{"compound": "Hf2RuTe2", "space_group": "I4/mmm", "method": "ML-DFT (r2SCAN)", "estimated band gap [eV]": 0.00}